Surrogate-model predictions

compound & case & theory & remark & -3/-5 thermodynamic level (from VBM) [eV] \\
\hline
monoclinic HfO2 & Al on Hf's site next to a vacancy of Hf & ML-estimated HSE06 & shallow levels aren't counted & 2.46 \\